Estimates for ideal, clean interfaces

ML-predicted r2SCAN+rVV10 run on I4/mcm Mo5Ge3(110) on P6/mmm YCo5(0001) finished: work of interfacial separation = 4.04 J m⁻²
ML-predicted r2SCAN+rVV10 run on Sc(0001)/LaB6(111) (calcium hexaboride type) stack (remark: this method has passed no lab check, and failed one on pairs that react) finished: work of separation (WoS) = 2.81 J m⁻²